Estimated by a model fitted to DFT

cubic HoTl(100) grown on hexagonal WC(10-10) by ML-predicted r²SCAN+rVV10 => work of separation 3.98 J/m²
tetragonal AgYTe2(100) grown on cubic Rb2TeCl6(100) by ML-predicted r²SCAN+rVV10 => work of separation 0.43 J/m²
cubic MgAg(110) grown on hexagonal NbSi2(10-10) by ML-predicted r²SCAN+rVV10 => work of separation 2.18 J/m²
hexagonal NbSe2(0001) grown on monoclinic Lu2Si2O7(110) by ML-predicted r²SCAN+rVV10 (remark: this method failed a lab check: work of separation) => work of separation 0.35 J/m²
cubic Nb3Ge(100) grown on hexagonal TaB2(0001) by ML-predicted r²SCAN+rVV10 => work of separation 4.77 J/m²
orthorhombic SrNbO3(010) grown on cubic YP(100) by ML-predicted r²SCAN+rVV10 => work of separation 1.96 J/m²
Pna21 ZnSiN2(010) on R-3c TeO3(01-12) by ML-predicted r²SCAN+rVV10 => work of separation 3.23 J/m²
cubic MgSe(100) grown on tetragonal ThOTe(001) by ML-predicted r²SCAN+rVV10 => work of separation 0.25 J/m²
cubic KBr(100) grown on tetragonal SnO2(100) by ML-predicted r²SCAN+rVV10 => work of separation 0.45 J/m²
P6/mmm NbAu2(11-20) on Pa-3 RuS2(100) by ML-predicted r²SCAN+rVV10 (remark: this method failed a lab check: work of separation) => work of separation 2.21 J/m²
cubic ScB12(110) grown on tetragonal MoO2(100) by ML-predicted r²SCAN+rVV10 => work of separation 2.65 J/m²
Ir(001) bonded to Ni2B(112) (CuAl2 type) by ML-predicted r²SCAN+rVV10 (remark: this method has passed no lab check, and failed one on pairs that react) => work of separation 4.91 J/m²